Estimated by a model fitted to DFT

| Crystal | Method | Remark | Work of separation W_sep [J m⁻²] |
|---|---|---|---|
| F4̄3m TaRuSb(110)/Fd3̄m C(110) interface | estimated r2SCAN+rVV10 | - | 4.23 |
| Fm3̄m Cu(111)/Im3̄m Cr(110) interface | estimated r2SCAN+rVV10 | - | 3.78 |
| P6₃/mmc Nd(0001)/P4₁2₁2 SiO₂(101) interface | estimated r2SCAN+rVV10 | this method failed a lab check: work of separation | 2.77 |
| Al(001) in contact with YF₃(001) (β-YF3 structure) | estimated r2SCAN+rVV10 | this method failed a lab check: a work of adhesion's change between two substrates | 0.56 |
| I4/mmm TiAl₃(112)/R3̄m As(0001) interface | estimated r2SCAN+rVV10 | - | 1.01 |
| P-3m1 NiTe2(0001) on Pm-3n V3Si(110) | estimated r2SCAN+rVV10 | - | 3.05 |
| P4/nmm InBi(001)/Pm3̄n Cr₃Si(100) interface | estimated r2SCAN+rVV10 | - | 1.93 |
| Co(0001) in contact with Nb₂C(011̄2) (anti-CdI2 structure) | estimated r2SCAN+rVV10 | this method has passed no lab check, and failed one on pairs that react | 3.6 |
| P6₃/mcm Hf₅Ge₃(0001)/P6₃22 Ni₃N(0001) interface | estimated r2SCAN+rVV10 | - | 4.59 |
| Pm-3m NdZn(111) on Fd-3m LaMg2(100) | estimated r2SCAN+rVV10 | - | 2.09 |
| P6₂22 NbSi₂(0001)/P3₁21 AlPO₄(0001) interface | estimated r2SCAN+rVV10 | this method failed a lab check: work of separation | 1.72 |
| Pnma NiSi(011) on P21/c Ba3P14(010) | estimated r2SCAN+rVV10 | this method failed a lab check: work of separation | 1.04 |
| P213 RuSi(110) on Immm LiC(101) | estimated r2SCAN+rVV10 | - | 1.37 |
| P6/mmm ThIr₅(112̄1)/Pnma SrCaSi(100) interface | estimated r2SCAN+rVV10 | this method failed a lab check: work of separation | 2.5 |
| Al(001) in contact with ZrO₂(001) (tetragonal zirconia structure) | estimated r2SCAN+rVV10 | this method failed a lab check: a work of adhesion's change between two substrates | 1.24 |
| F4̄3m BAs(100)/Fm3̄m LuN(100) interface | estimated r2SCAN+rVV10 | - | 2.6 |
| Fm-3m TbAs(100) on Pm-3m BaSnO3(100) | estimated r2SCAN+rVV10 | this method failed a lab check: work of separation | 2.39 |
| Pnma CaTiO₃(100)/I4̄2d ZnGeP₂(110) interface | estimated r2SCAN+rVV10 | - | 1.21 |
| Fd-3m LuIr2(111) on Pmmn Ag3Sn(100) | estimated r2SCAN+rVV10 | - | 2.81 |
| R-3m PdCoO2(01-12) on P312 SrGeTeO6(11-20) | estimated r2SCAN+rVV10 | this method failed a lab check: work of separation | 1.39 |
| Fdd2 Y₃Ge₅(001)/I4/mcm Ta₂B(001) interface | estimated r2SCAN+rVV10 | - | 4.24 |
| Pm3̄m Ni₃Ge(100)/Im3̄m Nb(110) interface | estimated r2SCAN+rVV10 | - | 5.13 |
| Immm V₃B₄(001)/6H SiC(101̄0) interface | estimated r2SCAN+rVV10 | this method failed a lab check: work of separation | 5.01 |
| Cu(001) in contact with O-terminated PdCoO₂(0001) (delafossite structure) | estimated r2SCAN+rVV10 | this method has passed no lab check, and failed one on pairs that react | 3.43 |